{"compound": "AgZn3InSe5", "space_group": "No. 1", "system": "Ag on the Zn site (Ag_Zn)", "method": "ML-HSE06", "remark": "further charges may be stable", "acceptor ionization energy (0/−1) [eV]": 0.2}
{"compound": "BiPO4", "space_group": "No. 15", "system": "O vacancy defect (Vac_O)", "method": "ML-r2SCAN with HSE06 band edges", "remark": "further charges may be stable", "acceptor ionization energy (0/−1) [eV]": 4.3}
{"compound": "P", "space_group": "No. 64", "system": "substitutional C dopant (C_P)", "method": "ML-HSE06", "remark": "further charges may be stable", "acceptor ionization energy (0/−1) [eV]": 0.0}
{"compound": "CsPbSn", "space_group": "No. 121", "system": "Sn vacancy defect (Vac_Sn)", "method": "ML-DD-RSH-CAM", "remark": "further charges may be stable", "acceptor ionization energy (0/−1) [eV]": 0.5}
{"compound": "Ag2CdCTeS3", "space_group": "Cm", "system": "Al on C's site", "method": "ML-HSE06", "remark": "further charges may be stable", "acceptor ionization energy (0/−1) [eV]": 0.3}
{"compound": "Mg8Cd2GaCuTe12", "space_group": "No. 121", "system": "Al incorporated on the Mg sublattice (Al_Mg)", "method": "ML-HSE06", "remark": "further charges may be stable", "acceptor ionization energy (0/−1) [eV]": 2.0}
{"compound": "Nd2Dy4Zn3Se12", "space_group": "P1", "system": "Ni on Zn's site", "method": "ML-HSE06", "remark": "further charges may be stable; 4f levels left out", "acceptor ionization energy (0/−1) [eV]": 1.2}
{"compound": "Ba2SrO3", "space_group": "No. 71", "system": "Li incorporated on the Sr sublattice (Li_Sr)", "method": "ML-r2SCAN with HSE06 band edges", "remark": "further charges may be stable", "acceptor ionization energy (0/−1) [eV]": 0.5}
{"compound": "Ba2Nb2O7", "space_group": "No. 36", "system": "W incorporated on the Nb sublattice (W_Nb)", "method": "ML-HSE06", "remark": "further charges may be stable", "acceptor ionization energy (0/−1) [eV]": 4.0}
{"compound": "BaLaSi3BO10", "space_group": "No. 2", "system": "Mg incorporated on the La sublattice (Mg_La)", "method": "ML-HSE06", "remark": "further charges may be stable", "acceptor ionization energy (0/−1) [eV]": 1.0}
{"compound": "GaN", "space_group": "P63mc", "system": "Si on N's site", "method": "ML-HSE06", "remark": "further charges may be stable", "acceptor ionization energy (0/−1) [eV]": 1.8}
{"compound": "La2Hf2O7", "space_group": "No. 227", "system": "Mg incorporated on the La sublattice (Mg_La)", "method": "ML-DD-RSH-CAM", "remark": "further charges may be stable", "acceptor ionization energy (0/−1) [eV]": 1.7}